Estimates, from a fitted model

# ML-estimated electron affinity [eV]; ML-estimated Knoop hardness [HV]; ML-estimated band gap [eV]
KCdCo3Br3N3: 3.5, 270, 1.82
Cr2CdCuS5: 4.7, 416, 1.28
SrAg2GeSe4: 4.3, 153, 1.38
Be0.94Zn0.06S: 2.9, 583, 4.35
PtI2: 4.2, 97, 1.66
Sb0.9As0.1P: 4.4, 242, 0.71
ZnCuO: 3.6, 422, 1.83
Ba4SiO2: 1.1, 273, 0.85
SnHgH6CBr3: 3.2, 80, 2.88
CsK1.7Na0.3Sb: 1.2, 78, 1.01
C3ClH4HgN3O: 3.3, 110, 3.51
RbAg2PS4: 3.3, 167, 2.97
Na4LaMnAs3: 2.2, 254, 0.80
BrCl5: 4.2, 45.8, 2.82
PtBr4: 5.2, 111, 1.27
SnCH5Cl3N2: 3.4, 93, 3.42
PtBr2: 4.7, 97, 1.87